Estimates from a network trained on simulations for known or invented materials.

We ran ML-r2SCAN on Ca5MnFeN6 [Pbcm] (temperature: 300) and found that its mean κ_lat at 300 K with no phonon–isotope scattering (r2SCAN phonon BTE) is 4.4 W m-1 K-1.

When a-Se0.54Ga0.21Si0.17As0.08 is calculated with ML-r2SCAN+D3 (remark: a learned potential made the glass), the energy of formation (E_form) is -0.40 eV/atom.

When a dilute Ge solute in Hf [I4_1/amd] is calculated with ML-r2SCAN, the solution energy referenced to the solute's elemental chemical potential is -0.76 eV.

When Al4SrSe7 [Pmn2_1] is calculated with ML-r2SCAN+rVV10, the shear modulus G is 15.3 GPa.

When a neutral Te vacancy defect in Sr3TeSe2 [Cc] (tellurium chemical potential at its upper limit) is calculated with ML-r2SCAN+rVV10, the E_form is 4.61 eV.

When a neutral O vacancy defect in Sb2O5 [I4/mmm] (oxygen chemical potential at its upper limit) is calculated with ML-r2SCAN, the E_form is 1.99 eV.

When antisite Ti on the Mg sublattice in MgTi2O10P2 [P2_1/c] (growth conditions most conducive to defect formation) is calculated with ML-r2SCAN with HSE06 band edges (remark: further charges may be stable), the formation energy for E_F in the middle of the band gap is -1.63 eV.

When monolayer phosphorene contacted by CoSi2 (110) is calculated with ML-r2SCAN+rVV10 with HSE06 band edges (remark: this method failed a lab check), the n-SBH is 0.58 eV.

We ran ML-r2SCAN+rVV10 with HSE06 band edges on P63/mmc PtSb(10-10) on P42/m La2Pd2O5(100), fit 2 (remark: this method failed a lab check) and found that its n-SBH is 0.87 eV.

When Co0.7B0.19Zr0.07Nb0.04 metallic glass is calculated with ML-r2SCAN (remark: a learned potential made the glass), the mass density is 8.20 g/cm^3.

We ran ML-r2SCAN on Hf9Ir3Y2 [Cmcm] (remark: without LO-TO splitting) and found that its highest phonon wavenumber at q = 0 (without LO–TO splitting) is 190 cm^-1.

We ran ML-r2SCAN on Mo4WSi3 [I4/mcm] and found that its intraband plasma frequency is 3.38 eV.

We ran ML-r2SCAN+rVV10 on As4S3 [R3m] and found that its predicted band gap is 2.15 eV.

When NbNa2RbO4 [I-42m] is calculated with ML-r2SCAN, the predicted band gap is 4.77 eV.

We ran ML-r2SCAN with HSE06 band edges on a substitutional F impurity at the O site in Ti2Tm2O7 [Fd-3m] (growth conditions most conducive to defect formation) (remark: further charges may be stable) and found that its formation energy for E_F in the middle of the band gap is -0.96 eV.

We ran ML-r2SCAN+rVV10 on amorphous Hf52Y36Al12 oxynitride with 39% N (remark: a learned potential made the glass) and found that its Young's modulus of elasticity is 136 GPa.

We ran ML-r2SCAN on ZnNa2AsH [P2_1/m] and found that its valence-band hole effective mass is 0.61 mₑ.

We ran ML-r2SCAN+rVV10 on a-Hf0.63La0.24Te0.13O1.88 (remark: a learned potential made the glass) and found that its Young's modulus of elasticity is 105 GPa.

When a VGe2 contact to GaN (10-10) is calculated with ML-r2SCAN with HSE06 band edges (remark: this method failed a lab check), the n-SBH is 0.75 eV.

When Pt18CoIn4Mn [P-62m] is calculated with ML-r2SCAN, the intraband plasma frequency is 3.84 eV.

We ran ML-HSE06 on a learned potential's paths on Mg migration by the interstitial mechanism in CaMgRh2O5 [Cmcm] (charge: 1, path: the easiest) and found that its migration energy barrier is 0.56 eV.

We ran ML-HSE06 on amorphous Sb96Sn4 oxide (remark: a learned potential made the glass) and found that its predicted band gap (tail states included) is 3.37 eV.

When a-Si0.58Li0.26Zr0.16O1.61 is calculated with ML-r2SCAN with HSE06's shift (remark: a learned potential made the glass; this method failed a lab check), the predicted Tauc band gap is 5.94 eV.

We ran ML-r2SCAN+rVV10 on LiCrS2 [R-3m] and found that its shear modulus G is 47.4 GPa.